Machine-learning estimates, not calculations

wurtzite ZnO, Ti on interstitial sites in the +3 charge state
functional: ML-predicted r2SCAN
hopping barrier for long-range diffusion: 1.18 eV

zinc-blende GaAs, In_Ga-Ta_Ga pair
functional: estimated HSE06
association energy for In_Ga(0) + Ta_Ga(+1) → In_Ga–Ta_Ga(+1): 0.05 eV

GeO2, mobile interstitial Sb carrying total charge +3, rutile
functional: estimated r2SCAN
kinetic barrier to long-range diffusion: 1.94 eV

cubic Y2O3, Ge on Y's site next to Sr on Y's site
functional: surrogate HSE06
association energy for Ge_Y(+1) + Sr_Y(+1) → Ge_Y–Sr_Y(+2): 0.71 eV

wurtzite AlN, Ta on Al's site next to Y on Al's site
functional: surrogate HSE06
stabilization energy of the pair in Ta_Al(-2) + Y_Al(0) → Ta_Al–Y_Al(-2): 0.6 eV

theta-Al2O3 (C2/m), Ga atom occupying an Al site next to a Ti atom occupying an Al site
functional: ML-predicted HSE06
remark: shallow levels aren't counted
ε(+1/0) − E_V: 3.66 eV

wurtzite GaN, Si on N's site next to a vacancy of N
functional: surrogate HSE06
remark: shallow levels aren't counted
0/-1 thermodynamic level (from VBM): 3.19 eV

bulk hexagonal BN, N occupying one B site paired with Ca occupying one B site at nearest-neighbour distance
functional: ML-HSE06
remark: shallow levels aren't counted
ε(+2/+1) above the valence band maximum: 0.37 eV

ZrO2 (P42/nmc), interstitial Sb diffusion, tetragonal, charge +5
functional: surrogate r2SCAN
migration enthalpy: 2.91 eV

CuAu-I ordered InGaAs2 (P-4m2), first-neighbour pair formed by substitutional Sn on the Ga site and a single B atom replacing In, an ordered alloy
functional: ML-estimated HSE06
fixed-charge binding energy (q = +1): 0.07 eV

hafnon, HfSiO4, Ta_Hf-V_Si pair
functional: ML-HSE06
association energy for Ta_Hf(+1) + v_Si(0) → Ta_Hf–v_Si(+1): 0.53 eV

bixbyite In2O3, vacancy-mediated Cu_In (V_In partner), q = -5
functional: ML-HSE06
kinetic barrier to long-range diffusion: 1.87 eV

germanium, Ga at a Ge site beside substitutional Au on the Ge sublattice
functional: surrogate HSE06
complex binding energy, Au_Ge(0) + Ga_Ge(-1) + h⁺ → Au_Ge–Ga_Ge(0): 0.51 eV

bulk 2H-MoS2, Ta substituting for Mo next to a Cl_i interstitial
functional: surrogate HSE06
energy released by the reaction Ta_Mo(-1) + Cl_i(+1) → Ta_Mo–Cl_i(0): 0.8 eV

β-Si3N4, Al_Si-Sc_Si complex
functional: ML-predicted HSE06
charge-neutral pair binding energy: 0.38 eV

α-quartz SiO2 (P3221), Ba_Si-V_Si pair
functional: surrogate HSE06
energy released by the reaction Ba_Si(-2) + v_Si(0) → Ba_Si–v_Si(-2): 4.05 eV

monoclinic HfO2, nearest-neighbor pair of an Y atom occupying a Hf site and Li on the Hf site
functional: estimated HSE06
remark: shallow levels aren't counted
ε(+1/0) − E_V: 0.49 eV

zircon, ZrSiO4, first-neighbour pair formed by Al occupying one Zr site and a single Nb atom replacing Si
functional: estimated HSE06
pair binding energy at total charge -2: 0.15 eV

2H-WSe2, phosphorus substituting for selenium beside fluorine in place of one selenium atom
functional: estimated HSE06
binding energy (positive if they attract) (between neutral defects): 1.29 eV

SiC (P63mc), vacancy-mediated As diffusion, 4H, on C's site, paired with a vacancy of C, charge +1
functional: surrogate r2SCAN
migration energy: 5.13 eV

InGaZnO4 (P2/m), Be on Zn's site next to a vacancy of In, an ordered alloy
functional: ML-predicted HSE06
binding energy in the neutral charge state: 0.18 eV

Sc2O3, +2 state of Ba_int, bixbyite
functional: ML-predicted HSE06
energy barrier for diffusion (excluding formation): 2.07 eV

tetragonal SnO, Ti_Sn-V_Sn complex
functional: surrogate HSE06
binding energy, neutral complex from neutral partners: 0.21 eV

ZnTe (F-43m), 0 state of the W_Zn-V_Zn pair, zinc-blende
functional: estimated r2SCAN
migration barrier: 1.72 eV